# Output of a DFT surrogate for possibly hypothetical materials

| Crystal | Space group | Functional | Remark | Predicted band-gap energy [eV] |
|---|---|---|---|---|
| Ba2HfSe3S | Immm | ML-HSE06 | - | 1.25 |
| Sc2TaTi3VS5 | Cmm2 | ML-HSE06 | - | 0.00 |
| Na2ZnSn5 | Cc | ML-G0W0 with spin-orbit coupling | - | 0.53 |
| LaYCu4Ge2N2 | Cmcm | ML-HSE06 | - | 0.00 |
| KAgMnTe2 | P3m1 | ML-HSE06 | - | 2.02 |
| Mg6SnSe8 | Fm-3m | ML-HSE06 | - | 1.33 |
| Al4SnC4 | P63mc | ML-HSE06 | - | 1.57 |
| Mn4AsPH2O10 | Pnnm | ML-HSE06 | - | 3.64 |
| ordered Mg0.8Cd0.2O | I4/m | ML-DD-r2SCANH with spin-orbit coupling | - | 5.52 |
| Sr2MgZnCd2Cl12 | Pnma | ML-HSE06 | - | 5.18 |
| Na3LiMg4Cr4Se12 | Pm | ML-HSE06 | - | 1.52 |
| Nd8Sb7PAu8 | P-43m | ML-HSE06 | 4f levels left out | 0.59 |
| Sc4Cr3Cd3Co3Bi2P6 | I4/mmm | ML-HSE06 | - | 0.00 |
| VO(CO3)(OH) | P21 | ML-HSE06 | - | 3.46 |
| BaNiBiAs | P4/nmm | ML-HSE06 | - | 0.00 |
| Ag2PbSiS4 | I-42m | ML-HSE06 | - | 1.90 |
| Rb16Ir21Pd3 | P-1 | ML-HSE06 | - | 0.00 |
| SrTeO3·H2O | P21/c | ML-HSE06 | - | 5.28 |
| Na9Hg5TlTe5 | I-4 | ML-DD-RSH-CAM with spin-orbit coupling | - | 1.27 |
| Sr2LaCrO6 | P1 | ML-HSE06 | - | 2.01 |
| CuMgOF2 | P1 | ML-HSE06 | - | 3.70 |
| Mg2ScBiO5 | Pm | ML-HSE06 | - | 3.20 |
| Tl2ZnCl4 | P21/m | ML-HSE06 | - | 4.57 |
| Cs2NaLaBr6 | Fm-3m | ML-HSE06 | - | 5.55 |